# Properties predicted by machine learning

We ran ML-r²SCAN+U on Ba2InMoO6 (space group No. 25) (remark: without LO-TO splitting) and found that its top zone-centre optical mode is 786 1/cm.

We ran ML-r²SCAN on Ba2ZnAl2 (space group No. 71) and found that its plasma energy is 3.0 eV.